Surrogate-model predictions for known or invented materials (not calculations):

| formula | space group | theory | real part ε_1 of the complex permittivity for 633 nm light |
|---|---|---|---|
| PdPt3Sr2Si4 | C2/m | ML-DFT (r2SCAN) | -9.3 |
| Ir3RuSi2 | Pmc2_1 | ML-DFT (r2SCAN) | 5.4 |
| RuMn6N | R-3m | ML-r²SCAN+rVV10 | 4.6 |
| SnS | Fm-3m | ML-DFT (r2SCAN) | 18.9 |
| Ru6AuFe | P4/mmm | ML-DFT (r2SCAN) | -23.5 |
| Pt2YLi3 | I-4 | ML-DFT (r2SCAN) | -3.7 |
| Sr7Ca14Si3Ge21Ir32 | P-4m2 | ML-DFT (r2SCAN) | 2.7 |
| Co4CuHf5 | P4/mmm | ML-DFT (r2SCAN) | 5.8 |